Estimates, from a fitted model

Columns: ML-estimated incompressibility [GPa]; ML-estimated total thermal conductivity [W/(m K)]; ML-estimated average volume per atom [Å³]
Fe0.95Mn0.0423Mo0.0027Mg0.005CO3: 118, 4.2, 9.9
GdAl0.0105B0.3395Pd3: 145, 19, 16.3
thulium phosphide (TmP): 99, 10, 22
calcium molybdenum palladium oxide (Ca2MoPd3O10): 110, 3.1, 12.6
tantalum tungsten boride (Ta0.08W0.92B): 361, 37, 10.4
Ti2AlC0.38N0.62: 162, 29, 13.3
silver oxide (AgO2): 79, 14, 12.1
cesium barium fluoride (CsBaF3): 36.6, 1.5, 24
Hf3NbFe8 intermetallic: 183, 13, 14.1
lithium zinc silicide (LiZnSi): 60, 29, 15.9
Y2MnCO7: 143, 2.9, 11.5
YB5.7Ge0.2: 168, 33, 10.0
Bi6Mg3S12TeZn: 45.5, 0.71, 24
Cs0.02K1.98Ni3Ge5O14: 78, 3.4, 13.6
Mg0.072Al2Zn0.74Fe0.18Ni0.008O4: 212, 7.6, 9.6
NbAs4H4BrO6: 23.6, 1.6, 15.1
TiAs2: 125, 5.9, 16.8
LaSc2TiPO9: 124, 2.3, 12.4
magnesium hydride (MgH): 43.4, 71, 12.1
iron silver fluoride (Fe0.95Ag0.05F3): 21.1, 4.0, 13.2
barium holmium fluoride (Ba2HoF7): 66, 2.1, 16.1
copper rubidium sulfide (CuRbS2): 21.6, 1.2, 26
tin selenide (Sn2Se): 38.6, 2.4, 27
Hf2O(AsO4)2: 113, 7.7, 13.6